Surrogate-model predictions (not first-principles results)

With ML-r2SCAN+rVV10 and r2SCAN, we obtain for monoclinic cadmium magnesium indium telluride (CdMgInTe3) [Cm] a maximum longitudinal piezoelectric strain coefficient of 4.4 pC/N.
With ML-r2SCAN meta-GGA, we obtain for triclinic intermetallic MgTiNi2Bi2 [P1] a maximum longitudinal piezoelectric strain coefficient of 3.8 pC/N.